Approximate values from a learned model for materials that may not exist (not first-principles results).

Crystal  Symmetry  System  Functional  Remark  Trap level Et − Ev (+1/0) [eV]
rhombohedral RbLaS2  R-3m  rubidium-on-lanthanum antisite defect (Rb_La)  ML-hybrid DFT (HSE06)  further charges may be stable  0.6
triclinic HfTi3O8  P-1  nitrogen incorporated on the oxygen sublattice (N_O)  ML-hybrid DFT (HSE06)  further charges may be stable  1.5
trigonal SrMg2As2  P-3m1  arsenic vacancy defect (Vac_As)  ML-DD-RSH-CAM  further charges may be stable  2.1
orthorhombic Sc2Sn2O7  Pmmn  oxygen vacancy defect (Vac_O)  ML-hybrid DFT (HSE06)  further charges may be stable  2.7
orthorhombic Ba4AsPO  Cmcm  oxygen interstitial (O_i)  ML-r2SCAN with HSE06 band edges  further charges may be stable  0.2
orthorhombic Li3AlS3  Pnma  terbium incorporated on the lithium sublattice (Tb_Li)  ML-hybrid DFT (HSE06)  further charges may be stable; 4f levels left out  3.7
monoclinic Al2Ge2O7  C2/c  gallium incorporated on the germanium sublattice (Ga_Ge)  ML-r2SCAN with HSE06 band edges  further charges may be stable  0.7
tetragonal Sc3AsS3  P41  scandium interstitial (Sc_i)  ML-r2SCAN+rVV10 with HSE06 band edges  further charges may be stable  0.9
monoclinic GeAsSe  C2/m  bromine incorporated on the selenium sublattice (Br_Se)  ML-DD-RSH-CAM  further charges may be stable  0.8
monoclinic Cu2HfTe3  C2/m  fluorine incorporated on the tellurium sublattice (F_Te)  ML-r2SCAN with HSE06 band edges  further charges may be stable  0.5
BaCu2P2S6  P-1  S on Cu's site  ML-DD-RSH-CAM  further charges may be stable  1.2
monoclinic Zn2Sn2NP3  C2  nitrogen vacancy defect (Vac_N)  ML-r2SCAN with HSE06 band edges  further charges may be stable  1.0
InGaTe3  Cm  substitutional gold impurity at the tellurium site  ML-r2SCAN+rVV10 with HSE06 band edges  further charges may be stable  0.3
orthorhombic BaBi2Sb2O9  Cmc21  antimony vacancy defect (Vac_Sb)  ML-hybrid DFT (HSE06)  further charges may be stable  0.9
Ba2CuGe2O7  P-421m  O vacancy  ML-hybrid DFT (HSE06)  further charges may be stable  1.4
monoclinic GaAl3N4  Pm  silicon incorporated on the gallium sublattice (Si_Ga)  ML-hybrid DFT (HSE06)  further charges may be stable  4.9
trigonal MgCuO2  P3m1  aluminum incorporated on the magnesium sublattice (Al_Mg)  ML-hybrid DFT (HSE06)  further charges may be stable  2.3
spinel Zr3N4  -  zirconium interstitial (Zr_i)  ML-hybrid DFT (HSE06)  further charges may be stable  1.7
orthorhombic SmTaO4  Pnc2  tantalum interstitial (Ta_i)  ML-hybrid DFT (HSE06)  further charges may be stable; 4f levels left out  4.4
tetragonal In2GeSe  I-42d  hydrogen in an interstitial position (H_i)  ML-r2SCAN+rVV10 with HSE06 band edges  further charges may be stable  0.5
orthorhombic Be4Si3S10  Pmma  sulfur interstitial (S_i)  ML-r2SCAN with HSE06 band edges  further charges may be stable  0.7
orthorhombic Hf2Ag4SbRhS9  Cmm2  sulfur-on-antimony antisite defect (S_Sb)  ML-hybrid DFT (HSE06)  further charges may be stable  0.2
ZrOS  P213  N on O's site  ML-hybrid DFT (HSE06)  further charges may be stable  0.7
RuS2  Pa-3  Br on S's site  ML-r2SCAN with HSE06 band edges  further charges may be stable  1.6